Estimated by a model fitted to DFT

With ML-predicted DFT-HSE06, we obtain for a complex of a C interstitial and a Cu interstitial in zincblende GaP [F-43m, No. 216] an E_bind for C_i^× + Cu_i^• -> (C_i-Cu_i)^• (isolated defects minus complex) of 0.73 eV.